# Predictions of a model fitted to DFT for known or invented materials (not calculations)

When PbPd7Sr in P4_2/nmc is calculated with ML-r²SCAN, the magnetization M is 0.00 μB/atom.
When Cd2Np2Y4Rb6TeS13 in C2/m is calculated with ML-r2SCAN+rVV10, the magnetization M is 0.01 μB/atom.